Estimates, from a fitted model

Columns: ML-estimated mean atomic volume [Å³]; ML-estimated heat conductivity [W/(m K)]
Li2NiIn 14.99 80
K3Hf6BeCl15 25.1 1.29
BaKFeCl6 27.7 1.21
Pr2Pd2I 26.6 7.8
Y0.02In1.98O3 12.85 9.9
LaBAg3 18.76 23.4
SrLaAgSe3 26.8 1.05
Re6H17O11F2V3 9.36 2.20
Ba3Cu6H3C3N8 14.58 1.61
Cu4InFeO7 11.38 4.43
KSi2B11H13NO 11.14 2.34
NdAgSO 18.06 1.81
CsK2CoC6N6 19.93 1.57
BPd 10.32 39.5
LiBa3Cr4O12 13.36 1.79
LiNiCu2 11.54 149